Predictions of a model fitted to DFT for possibly hypothetical materials (not simulated directly).

Calculations on the (201) facet of KCuSe2 (P4/mbm, no. 127) with ML-r²SCAN yield a surface energy of 0.25 J/m2.
Calculations on Bi4As2S3 (P3m1, no. 156) with ML-r²SCAN+rVV10 yield an energy of formation of -0.25 eV/atom.